Estimated by a model fitted to DFT

We ran ML-HSE06 on the In_Zn-P_O pair in wurtzite ZnO and found that its binding energy (positive if they attract) (In_Zn(+1) + P_O(-1) → In_Zn–P_O(0)) is 0.8 eV. We ran ML-predicted HSE06 on one Cu atom in an interstitial position adjacent to a single Ge atom replacing Be in wurtzite BeO and found that its association energy for Ge_Be(-2) + Cu_i(-1) → Ge_Be–Cu_i(-3) is 1.11 eV. When a nearest-neighbor pair of an extra, interstitial nickel atom and molybdenum at an indium site in bixbyite In2O3 is calculated with ML-predicted HSE06 (remark: shallow levels aren't counted), the location of ε(+4/+3) above the valence band edge is 1.07 eV. We ran surrogate HSE06 on Sr on the Si sublattice in the first coordination shell of S at a site normally held by Si in zinc-blende SiGe (F-43m) (an ordered alloy) (remark: shallow levels aren't counted) and found that its (+2/+1) level measured from the valence band maximum is 0.05 eV. When a complex of a Sn atom occupying a Ga site and substitutional Zr on the Ga sublattice in wurtzite GaN (P63mc) is calculated with estimated HSE06, the binding energy, neutral complex from neutral partners is -0.28 eV. When interstitial Si as a nearest neighbour of an interstitial Na atom in diamond cubic Si is calculated with surrogate HSE06, the binding energy (positive if they attract) (Na_i(+1) + Si_i(-1) + e⁻ → Na_i–Si_i(-1)) is 1.23 eV. We ran surrogate HSE06 on the Fe_i defect next to one Ti atom in place of a host Si atom in 4H-SiC (P63mc) (remark: shallow levels aren't counted) and found that its 0/-1 charge-state transition energy above the VBM is 2.92 eV. When Br atom at an interstitial site [+3] in LaAlO3 (R-3c) (rhombohedral) is calculated with ML-predicted HSE06, the hopping barrier for long-range diffusion is 2.02 eV. We ran ML-HSE06 on a chlorine atom at an interstitial site beside a molybdenum atom occupying a silicon site in HfSiO4 (I41/amd) (remark: shallow levels aren't counted) and found that its transition level above valence band (+2/+1) is 2.44 eV. We ran surrogate HSE06 on Cu at an interstitial site and Cl on the O sublattice on neighbouring sites in beta-Ga2O3 (C2/m) (remark: shallow levels aren't counted) and found that its energy of the +2/0 transition below the conduction band bottom is 0.5 eV. We ran surrogate HSE06 on a complex of In substituting for Hf and interstitial C in polar orthorhombic HfO2 (remark: shallow levels aren't counted) and found that its +3/0 ionization level above the VBM is 3.37 eV. When the Ca_Zr-O_i pair in monoclinic ZrO2 is calculated with ML-estimated HSE06, the defect-pair binding energy for Ca_Zr(0) + O_i(+1) → Ca_Zr–O_i(+1) is 1.29 eV. When Se_i in the +2 charge state in YF3 (orthorhombic) is calculated with surrogate r2SCAN, the hopping barrier for long-range diffusion is 1.27 eV. We ran ML-HSE06 on the Ge_La-Mg_La complex in hexagonal La2O3 and found that its binding energy of the complex formed via Ge_La(+1) + Mg_La(+1) → Ge_La–Mg_La(+2) is 0.54 eV. When the nearest-neighbour pair of Si occupying one Al site and La at a site normally held by Al in θ-Al2O3 is calculated with ML-predicted HSE06, the energy gain upon La_Al(0) + Si_Al(-1) → La_Al–Si_Al(-1) is 0.6 eV. When a nearest-neighbor pair of an extra, interstitial Cl atom and a Se atom occupying an O site in anatase TiO2 is calculated with ML-estimated HSE06, the reaction energy gain for Se_O(0) + Cl_i(0) → Se_O–Cl_i(0) is 0.18 eV. When the Al_Zr-W_Zr pair in ZrSiO4 (I41/amd) is calculated with surrogate HSE06, the binding energy (positive if they attract) (Al_Zr(-1) + W_Zr(-1) → Al_Zr–W_Zr(-2)) is -0.15 eV. When an extra Na atom between lattice sites paired with one Cu atom in place of a host Si atom at nearest-neighbour distance in α-quartz SiO2 is calculated with ML-HSE06, the binding energy (positive if they attract) (Fermi level at the valence band's top) is 0.4 eV. We ran estimated HSE06 on the Re_Zr-V_Hf complex in HfZrO4 (Pc) (an ordered alloy) (remark: shallow levels aren't counted) and found that its -3/-4 level, VBM-referenced is 4.29 eV. We ran ML-HSE06 on interstitial F with substitutional C on the B site as its nearest neighbour in cubic BN and found that its reaction energy gain for C_B(+1) + F_i(-1) → C_B–F_i(0) is 1.31 eV. When a complex of an interstitial Cu atom and O at a site normally held by C at nearest-neighbour separation in diamond is calculated with ML-estimated HSE06, the energy lowering upon pairing, O_C(0) + Cu_i(+1) → O_C–Cu_i(+1) is 1.99 eV. We ran ML-estimated r2SCAN on interstitial N diffusion in InP (F-43m) (zinc-blende, charge -1) and found that its migration barrier is 1.55 eV. We ran ML-estimated HSE06 on interstitial I, q = -1 in zinc-blende BAs and found that its migration energy is 1.64 eV. When Lu on Ge's site next to interstitial vanadium (V, which isn't a vacancy) in alpha-quartz GeO2 (P3121) is calculated with ML-predicted HSE06, the binding energy (positive if they attract) (Lu_Ge(-1) + vanadium_i(+2) → Lu_Ge–vanadium_i(+1)) is 2.12 eV.